A fitted model's guesses for real and hypothetical materials (not first-principles results):

cubic potassium zinc fluoride (100)/hexagonal molybdenum disulfide (0001) heterostructure by ML-r2SCAN+rVV10 with HSE06 band edges => valence offset (film less substrate) -2.07 eV
Pbam Ca2SnO4(010) on Pna21 BeSiN2(010) by ML-r2SCAN+rVV10 with HSE06 band edges => valence offset (film less substrate) -0.98 eV